Learned estimates of DFT results for materials that may not exist

SrBe8C3N2 in P1, neutral N vacancy, N-rich by ML-DFT (r2SCAN) → defect formation energy 5.14 eV
GdFe4As2 in P42/mnm, (100) surface by ML-DFT (r2SCAN) → surface energy 1.44 J/m²
yttrium iridium tin boride (Y<sub>2</sub>Ir<sub>5</sub>SnB<sub>2</sub>) in P4/mbm, (111) face by ML-DFT (r2SCAN) → work function 3.84 eV
lead molybdenum titanium oxide (Pb<sub>4</sub>Mo<sub>3</sub>TiO<sub>12</sub>) in R3m by ML-hybrid DFT (HSE06) → static permittivity 61.1
Bi8PbS10O3 in P21/m by ML-r²SCAN and r²SCAN+rVV10 → static permittivity 85
GaSb/Zn<sub>0.6875</sub>Mg<sub>0.3125</sub>Se heterojunction, strained to InP (001) by ML-HSE06 with spin–orbit coupling (remark: this method failed a lab check) → electron barrier from the first layer into the second -0.22 eV
titanium silver gold nitride (Ti<sub>14</sub>Ag<sub>9</sub>Au<sub>3</sub>N<sub>2</sub>) in Pmm2 by ML-DFT (r2SCAN) → bulk modulus 133 GPa
La2YCo in Pnma by ML-DFT (r2SCAN) → plasma frequency 1.70 eV
AgMgPO4 in I-4, (121) surface by ML-DFT (r2SCAN) → ionization potential 6.40 eV
NbPb<sub>3</sub>K<sub>3</sub>Si<sub>2</sub>O<sub>14</sub> in P321 by ML-hybrid DFT (HSE06) → estimated band gap 3.06 eV
Sn(101)–PtSe<sub>2</sub> monolayer interface by ML-r²SCAN+rVV10 with HSE06 band edges (remark: this method failed a lab check) → electron barrier 0.73 eV
amorphous H37Mg25N20O18 at 3.125 g/cm³ by ML-r²SCAN+rVV10 (remark: a learned potential made the glass) → formation energy -0.77 eV/atom
non-crystalline C<sub>71</sub>Nb<sub>22</sub>W<sub>7</sub> by ML-DFT (r2SCAN) (remark: a learned potential made the glass) → density 6.95 g/cm³
lanthanum titanium oxide (La<sub>2</sub>TiO<sub>5</sub>) in P2<sub>1</sub>/c by ML-DFT (r2SCAN) → electronic permittivity 4.04
Pd(100)–ZrNCl monolayer interface by ML-r²SCAN+rVV10 with HSE06 band edges (remark: this method failed a lab check) → electron barrier 0.20 eV
strontium lithium oxide (Sr<sub>2</sub>LiO<sub>3</sub>) in Cmcm by ML-r²SCAN+rVV10 → estimated band gap 0.70 eV